Estimated by a model fitted to DFT

{"formula": "crystalline InGaZnO4, with Ga and Zn ordered in rows", "case": "nearest-neighbour pair of the H_i defect and one La atom in place of a host Ga atom", "xc": "ML-predicted HSE06", "binding energy for E_F pinned at the conduction band's bottom [eV]": 0.28}
{"formula": "cubic Sc2O3", "sg": "Ia-3", "case": "Be substituting for Sc paired with N in place of one O atom", "xc": "ML-estimated HSE06", "binding energy (positive if they attract) (Be_Sc(-1) + N_O(0) → Be_Sc–N_O(-1)) [eV]": 0.44}
{"formula": "α-Al2O3", "sg": "R-3c", "case": "complex of C on the O sublattice and Li on the Al sublattice at nearest-neighbour separation", "xc": "ML-predicted HSE06", "binding energy of the neutral pair [eV]": 5.65}
{"formula": "AlN", "sg": "P63mc", "case": "interstitial Mo diffusion, wurtzite, charge 0", "xc": "ML-estimated HSE06", "migration energy [eV]": 2.02}